According to ML-r2SCAN+U, Ba2MoPdO6 [R-3m, rhombohedral] has a spacing between the uppermost valence band and the next one of like spin of 0.010 eV.
According to ML-r2SCAN, Mn2AlSb [Fm-3m] has a spectral reflectance R(λ) at 550 nm of 54.0 %.
According to ML-r2SCAN+rVV10, Tl2LaHoS4 [P2/m] has a hole density-of-states effective mass of 0.39 m_e.
At the ML-r2SCAN level, Sr2Mn3Be9ZnIn7 [C2, monoclinic] shows a second-order elastic constant C13 of 31 GPa.
According to ML-r2SCAN+rVV10 with HSE06 band edges, Au (100) on CaF2 (110) (remark: this method failed a lab check) has a Schottky barrier to the valence band of 4.59 eV.
According to ML-r2SCAN, EuHf3Mn2Cu4Sn2N6 [R3] has an energy by which FM order is favored over the best competing order of -68 meV per magnetic atom.
According to ML-r2SCAN, AgTi4Ru5 [P4/mmm, tetragonal] has a second-order elastic constant C13 of 130 GPa.
According to ML-r2SCAN with spin–orbit coupling, Li5VPb12O22 [P1, triclinic] has a valence-band spin-splitting constant of 0.1274 eV Å.